ML estimates for materials that may not exist (not first-principles results).

We ran an ML model of a dielectric-dependent hybrid+SOC on the β-Al0.25In0.5Ga1.25O3/β-AlGaO3 interface grown on β-Al1.25In0.25Ga0.5O3(−201) (remark: this method failed a lab check) and found that its band offset CBM(β-AlGaO3) − CBM(β-Al0.25In0.5Ga1.25O3) is 0.95 eV.
We ran an ML model of a dielectric-dependent hybrid+SOC on PbHfO3/SrGeO3 on Ca0.5Pb0.5Sn0.5Ti0.5O3(001) (remark: this method failed a lab check) and found that its band offset CBM(SrGeO3) − CBM(PbHfO3) is -1.81 eV.
When the β-Al0.25In0.25Ga1.5O3/β-Y2O3 interface grown on β-Ga2O3(010) is calculated with an ML model of a dielectric-dependent hybrid+SOC (remark: this method failed a lab check), the band offset CBM(β-Y2O3) − CBM(β-Al0.25In0.25Ga1.5O3) is 1.88 eV.
When the PbHf0.75Ti0.25O3/LaGaO3 interface grown on PrScO3(001) is calculated with an ML model of a dielectric-dependent hybrid+SOC (remark: this method failed a lab check), the band offset CBM(LaGaO3) − CBM(PbHf0.75Ti0.25O3) is 1.22 eV.
We ran an ML model of a dielectric-dependent hybrid+SOC on the PbSnO3/Sr0.5Pb0.5Zr0.75Sn0.25O3 interface grown on BaZrO3(001) (remark: this method failed a lab check) and found that its band offset CBM(Sr0.5Pb0.5Zr0.75Sn0.25O3) − CBM(PbSnO3) is 1.75 eV.
When the LaSc0.75In0.25O3/NaSbO3 interface grown on SrZr0.25Hf0.75O3(001) is calculated with an ML model of a dielectric-dependent hybrid+SOC (remark: this method failed a lab check), the band offset CBM(NaSbO3) − CBM(LaSc0.75In0.25O3) is -4.04 eV.
When the β-Al1.25In0.25Ga0.5O3/β-AlIn0.5Ga0.5O3 interface grown on β-Al0.25In0.25Ga1.5O3(−201) is calculated with an ML model of a dielectric-dependent hybrid+SOC (remark: this method failed a lab check), the band offset CBM(β-AlIn0.5Ga0.5O3) − CBM(β-Al1.25In0.25Ga0.5O3) is -0.39 eV.
We ran an ML model of a dielectric-dependent hybrid+SOC on the BiScO3/CaZr0.75Ti0.25O3 interface grown on NdScO3(001) (remark: this method failed a lab check) and found that its band offset CBM(CaZr0.75Ti0.25O3) − CBM(BiScO3) is 0.28 eV.
We ran an ML model of a dielectric-dependent hybrid+SOC on the SrZrO3/NaTa0.5Sb0.5O3 interface grown on YInO3(001) (remark: this method failed a lab check) and found that its band offset CBM(NaTa0.5Sb0.5O3) − CBM(SrZrO3) is -1.14 eV.
When the Ca0.5Pb0.5Zr0.25Hf0.75O3/La0.5Bi0.5Sc0.5Lu0.5O3 interface grown on Sr0.5Pb0.5Zr0.5Sn0.5O3(001) is calculated with an ML model of a dielectric-dependent hybrid+SOC (remark: this method failed a lab check), the band offset CBM(La0.5Bi0.5Sc0.5Lu0.5O3) − CBM(Ca0.5Pb0.5Zr0.25Hf0.75O3) is -0.75 eV.
We ran an ML model of a dielectric-dependent hybrid+SOC on the β-In0.25Ga1.75O3/β-Al0.25In0.5Ga1.25O3 interface grown on β-Al0.5Ga1.5O3(001) (remark: this method failed a lab check) and found that its band offset CBM(β-Al0.25In0.5Ga1.25O3) − CBM(β-In0.25Ga1.75O3) is -0.05 eV.
We ran an ML model of a dielectric-dependent hybrid+SOC on the NaTa0.25Sb0.75O3/K0.5Ag0.5Ta0.25Nb0.75O3 interface grown on BiAlO3(001) (remark: this method failed a lab check) and found that its band offset CBM(K0.5Ag0.5Ta0.25Nb0.75O3) − CBM(NaTa0.25Sb0.75O3) is -0.86 eV.
When β-AlIn0.25Ga0.75O3/β-In0.5Ga1.5O3 on β-Al0.25In0.25Ga1.5O3(010) is calculated with an ML model of a dielectric-dependent hybrid+SOC (remark: this method failed a lab check), the band offset CBM(β-In0.5Ga1.5O3) − CBM(β-AlIn0.25Ga0.75O3) is -1.06 eV.
We ran an ML model of a dielectric-dependent hybrid+SOC on the NaSbO3/YScO3 interface grown on K0.5Ag0.5TaO3(001) (remark: this method failed a lab check) and found that its band offset CBM(YScO3) − CBM(NaSbO3) is 3.95 eV.
When the SrZrO3/AgNbO3 interface grown on SrTiO3(001) is calculated with an ML model of a dielectric-dependent hybrid+SOC (remark: this method failed a lab check), the band offset CBM(AgNbO3) − CBM(SrZrO3) is -2.46 eV.
We ran an ML model of a dielectric-dependent hybrid+SOC on the Ba0.5Sr0.5TiO3/SrHf0.25Ti0.75O3 interface grown on NaNbO3(001) (remark: this method failed a lab check) and found that its band offset CBM(SrHf0.25Ti0.75O3) − CBM(Ba0.5Sr0.5TiO3) is 0.10 eV.